Rough figures, taken from calculations and perturbed at random

{"formula": "ZnTe", "sg": "F-43m", "case": "vacancy of Zn next to a vacancy of Zn", "xc": "approximate HSE06", "remark": "v_Zn–v_Zn can rearrange into a lower defect", "association energy for V_Zn^{2-} + V_Zn^{2-} → (V_Zn-V_Zn)^{4-} (positive means attraction) [eV]": -1.87}
{"formula": "Si2N2O", "sg": "Cmc21", "case": "vacancy of O next to a vacancy of O", "xc": "approximate HSE06", "association energy for V_O^{0} + V_O^{2+} → (V_O-V_O)^{2+} (positive means attraction) [eV]": 0.24}
{"formula": "alpha-quartz SiO2", "sg": "P3221", "case": "Zr on Si's site next to Zr on Si's site", "xc": "approximate HSE06", "association energy for Fermi energy at mid-gap (positive means attraction) [eV]": -0.23}
{"formula": "molybdenite (MoS2)", "sg": "P6_3/mmc, #194", "case": "phosphorus at the sulfur position complexed with niobium at the molybdenum position", "xc": "approximate HSE06", "association energy for neutral pair from neutral constituents (positive means attraction) [eV]": 0.14}
{"formula": "HfZrO4", "sg": "Pc", "case": "F on O's site next to La on Hf's site, an ordered alloy", "xc": "approximate HSE06", "association energy for F_O^{1-} + La_Hf^{1-} → (F_O-La_Hf)^{2-} (positive means attraction) [eV]": 0.3}
{"formula": "GaN", "case": "silicon at the gallium position complexed with iron at the gallium position", "xc": "approximate HSE06", "association energy for Fermi energy at the conduction band edge (positive means attraction) [eV]": 0.75}
{"formula": "GaAs", "case": "tellurium at the arsenic position complexed with oxygen at the arsenic position", "xc": "approximate HSE06", "association energy for O_As^{1+} + Te_As^{1+} → (O_As-Te_As)^{2+} (positive means attraction) [eV]": 0.18}
{"formula": "rhombohedral LaAlO3", "sg": "R-3c", "case": "Ca on La's site next to Si on Al's site", "xc": "approximate HSE06", "association energy for Fermi energy at mid-gap (positive means attraction) [eV]": 0.16}
{"formula": "4H-SiC", "sg": "P6_3mc, #186", "case": "silicon antisite on the carbon site complexed with germanium at the silicon position", "xc": "approximate HSE06", "remark": "Ge_Si–Si_C(0) can rearrange into a lower defect", "association energy for Fermi energy at mid-gap (positive means attraction) [eV]": 0.18}
{"formula": "Si", "case": "nitrogen in an interstitial position complexed with substitutional sulfur", "xc": "approximate HSE06", "association energy for neutral pair from neutral constituents (positive means attraction) [eV]": 1.47}
{"formula": "sapphire (Al2O3)", "case": "zinc at the aluminum position complexed with carbon at the oxygen position", "xc": "approximate HSE06", "association energy for neutral pair from neutral constituents (positive means attraction) [eV]": 2.93}
{"formula": "bixbyite In2O3", "sg": "Ia-3, #206", "case": "tin at the indium position complexed with magnesium at the indium position", "xc": "approximate HSE06", "association energy for Mg_In^{1-} + Sn_In^{1+} → (Mg_In-Sn_In)^{0} (positive means attraction) [eV]": 0.1}
{"formula": "monoclinic Ga2O3", "case": "oxygen interstitial complexed with aluminum at the gallium position", "xc": "approximate HSE06", "remark": "the host may rearrange around Al_Ga–O_i(+2)", "association energy for Fermi level at the host's own trapped hole's level (positive means attraction) [eV]": -0.16}
{"formula": "zinc-blende InP", "sg": "F-43m", "case": "Be on In's site next to Zn on In's site", "xc": "approximate HSE06", "association energy for Be_In^{1-} + Zn_In^{1-} → (Be_In-Zn_In)^{2-} (positive means attraction) [eV]": -0.12}
{"formula": "baddeleyite (ZrO2)", "case": "niobium at the zirconium position complexed with calcium at the zirconium position", "xc": "approximate HSE06", "remark": "the host may rearrange around Ca_Zr–Nb_Zr(+1); the host may rearrange around Ca_Zr(0)", "association energy for Ca_Zr^{0} + Nb_Zr^{1+} → (Ca_Zr-Nb_Zr)^{1+} (positive means attraction) [eV]": 0.63}
{"formula": "ZnO", "case": "oxygen vacancy complexed with silicon at the zinc position", "xc": "approximate HSE06", "association energy for Fermi energy at the conduction band edge (positive means attraction) [eV]": -1.33}
{"formula": "alpha-SnO", "sg": "P4/nmm", "case": "K on Sn's site next to Na on Sn's site", "xc": "approximate HSE06", "association energy for Fermi energy at the valence band edge (positive means attraction) [eV]": -0.08}
{"formula": "ZnSe", "case": "nitrogen at the selenium position complexed with chlorine at the selenium position", "xc": "approximate HSE06", "association energy for Fermi energy at mid-gap (positive means attraction) [eV]": 0.88}
{"formula": "cubic Y2O3", "sg": "Ia-3", "case": "Ca on Y's site next to a vacancy of O", "xc": "approximate HSE06", "association energy for Ca_Y^{1-} + V_O^{2+} → (Ca_Y-V_O)^{1+} (positive means attraction) [eV]": 1}
{"formula": "ZnGaInO4", "sg": "P2/m, #10", "case": "lithium at the zinc position complexed with fluorine at the oxygen position, ordered mixed crystal", "xc": "approximate HSE06", "association energy for F_O^{1+} + Li_Zn^{1-} → (F_O-Li_Zn)^{0} (positive means attraction) [eV]": 0.36}
{"formula": "monoclinic HfO2", "sg": "P21/c", "case": "La on Hf's site next to S on O's site", "xc": "approximate HSE06", "remark": "the host may rearrange around La_Hf–S_O(+3); a level of La_Hf–S_O may be missing", "association energy for La_Hf^{1-} + S_O^{4+} → (La_Hf-S_O)^{3+} (positive means attraction) [eV]": 1.27}
{"formula": "2H-WS2", "sg": "P6_3/mmc, #194", "case": "tungsten vacancy complexed with the tungsten vacancy", "xc": "approximate HSE06", "association energy for neutral pair from neutral constituents (positive means attraction) [eV]": 2.73}
{"formula": "AlN", "case": "yttrium at the aluminum position complexed with yttrium at the aluminum position", "xc": "approximate HSE06", "association energy for Y_Al^{0} + Y_Al^{0} + e⁻ → (Y_Al-Y_Al)^{1-} (positive means attraction) [eV]": 0.03}
{"formula": "Ge", "case": "substitutional gallium complexed with substitutional carbon", "xc": "approximate HSE06", "association energy for neutral pair from neutral constituents (positive means attraction) [eV]": 0.3}
{"formula": "tetragonal TiSrO3", "case": "strontium vacancy complexed with niobium at the titanium position", "xc": "approximate HSE06", "remark": "sensitive to the host's soft mode; the perfect host can distort, which the reference lacks; the host may rearrange around Nb_Ti–v_Sr(+2); a lower state of Nb_Ti–v_Sr(+2) may be missing; the host may rearrange around v_Sr(0)", "association energy for Nb_Ti^{1+} + V_Sr^{0} + h⁺ → (Nb_Ti-V_Sr)^{2+} (positive means attraction) [eV]": 0.33}
{"formula": "zinc-blende Si0.5Ge0.5", "case": "fluorine in an interstitial position complexed with boron at the germanium position, ordered mixed crystal", "xc": "approximate HSE06", "remark": "B_Ge–F_i(0) can rearrange into a lower defect; B_Ge–F_i can rearrange into a lower defect; F_i(+1) can rearrange into a lower defect; F_i can rearrange into a lower defect", "association energy for B_Ge^{1-} + F_i^{1+} → (B_Ge-F_i)^{0} (positive means attraction) [eV]": 0.24}
{"formula": "rutile GeO2", "case": "germanium vacancy complexed with fluorine at the oxygen position", "xc": "approximate HSE06", "remark": "the host may rearrange around F_O–v_Ge(0); F_O–v_Ge can rearrange into a lower defect; v_Ge(0) can rearrange into a lower defect; the host may rearrange around v_Ge(0); v_Ge can rearrange into a lower defect", "association energy for neutral pair from neutral constituents (positive means attraction) [eV]": 4.09}
{"formula": "wurtzite BeO", "sg": "P6_3mc, #186", "case": "fluorine at the oxygen position complexed with boron at the beryllium position", "xc": "approximate HSE06", "remark": "B_Be–F_O can rearrange into a lower defect", "association energy for B_Be^{0} + F_O^{1+} → (B_Be-F_O)^{1+} (positive means attraction) [eV]": 1.14}
{"formula": "C", "sg": "Fd-3m, #227", "case": "vacancy complexed with substitutional beryllium", "xc": "approximate HSE06", "association energy for Be_C^{2-} + V_C^{0} → (Be_C-V_C)^{2-} (positive means attraction) [eV]": 3.79}
{"formula": "h-BN", "sg": "P63/mmc", "case": "N on B's site next to O on N's site", "xc": "approximate HSE06", "association energy for N_B^{0} + O_N^{1+} → (N_B-O_N)^{1+} (positive means attraction) [eV]": 0.95}
{"formula": "sphalerite (ZnS)", "case": "sulfur vacancy complexed with aluminum at the zinc position", "xc": "approximate HSE06", "association energy for Al_Zn^{1+} + V_S^{2+} → (Al_Zn-V_S)^{3+} (positive means attraction) [eV]": -1.29}